Surrogate-model predictions

Q: What does ML-predicted HSE06 give for a complex of K replacing a Sn atom and interstitial Cu in α-SnO (P4/nmm)?
A: The E_B (neutral) is 0.97 eV.

Q: What does ML-HSE06 give for the As_B-In_B complex in BN (F-43m)?
A: The binding energy of the pair in charge state +2 is -0.12 eV.

Task: estimate the estimated HSE06 result for a complex of a Cu atom occupying a Zn site and an extra, interstitial Ni atom in B4 ZnO.
Answer: binding energy (positive if they attract) (Cu_Zn(0) + Ni_i(0) → Cu_Zn–Ni_i(0)) 0.97 eV

Q: What does estimated HSE06 give for a nearest-neighbor pair of a C atom at an interstitial site and a C atom at an interstitial site in quartz (SiO2) (P3221)?
A: The neutral binding energy is 3.67 eV.